Surrogate-model predictions for materials that may not exist (not calculations).

Calculations on the (310) surface plane of intermetallic Pt3Ir in #127 with ML-DFT-r2SCAN yield a S adsorption energy (r2SCAN) of -2.18 eV.
With ML-r²SCAN+rVV10 with HSE06 band edges, we obtain for F-43m GaSb(110) on Pm-3m KMgF3(100) a valence-band edge of GaSb above that of KMgF3 of 4.86 eV.
With ML-r²SCAN+rVV10, we obtain for a NiAl(110)/lithium niobate-structured LiTaO3(11−20) stack (remark: this method failed a lab check) a work of separation of 1.28 J/m^2.
Calculations on Cs2 S1 Te3 Zn1 Zr1 in #6 with ML-r²SCAN+rVV10 yield a B0 of 23.5 GPa.
Calculations on LiYbMo2O8 in P2/c with ML-DFT-r2SCAN yield an average electron effective mass of 42 m0.
Calculations on GaCo2Te4O2 in Amm2 with ML-r²SCAN+rVV10 yield a G-modulus of 18.4 GPa.
Calculations on the (100) surface plane of La1 Na1 P4 S12 Sn2 in #1 (from the bulk band edges) with ML-r²SCAN+rVV10 yield an ionization potential of 6.06 eV.
Calculations on the (11-20) surface of La6WO12 in R-3 with ML-DFT-r2SCAN yield an E_surf of 0.92 J/m^2.